* AlInO3 (space group Pnma), neutral missing oxygen atom (v(O)), oxygen-rich environment: ML-HSE06 ΔE_f 5.17 eV